Surrogate-model predictions

Task: estimate the ML-estimated HSE06 result for beryllium in place of one aluminum atom paired with lanthanum in place of one aluminum atom in θ-Al2O3.
Answer: binding energy at E_F = the conduction band's bottom 0.37 eV

Task: estimate the ML-estimated HSE06 result for interstitial Fe next to P substituting for Si in 4H-SiC.
Answer: binding energy for P_Si(+1) + Fe_i(+1) → P_Si–Fe_i(+2) -0.49 eV

Q: What does estimated HSE06 give for a vacancy of Si next to interstitial vanadium (V, which isn't a vacancy) in diamond cubic Si (Fd-3m)?
A: The pair binding energy (> 0 is attractive) for V_Si^{0} + vanadium_i^{+} → (V_Si–vanadium_i)^{+} is 2.42 eV.

Task: estimate the ML-estimated HSE06 result for the P_Hf-P_O pair in polar orthorhombic HfO2.
Answer: charge-conserving binding energy for P_Hf(+1) + P_O(+3) → P_Hf–P_O(+4) 1.97 eV